Machine-learning estimates, not calculations

I4/mmm TaNi2 (112)/F-43m InAs (100) junction
functional: estimated r²SCAN+rVV10
remark: this method failed a lab check: work of separation
separation work: 3.27 J/m^2

Pm-3m MgPd (100)/P4/mbm RbAlF4 (001) junction
functional: estimated r²SCAN+rVV10
remark: this method failed a lab check: work of separation
separation work: 0.21 J/m^2

Ca(001) on Al2O3(0001) (corundum structure)
functional: estimated r²SCAN+rVV10
remark: this method failed a lab check: a work of adhesion's change between two substrates
ideal work of separation (W_sep): 1.78 J/m^2

I4/mmm KrF2(101) on P63/mmc MoSe2(0001)
functional: estimated r²SCAN+rVV10
separation work: 0.26 J/m^2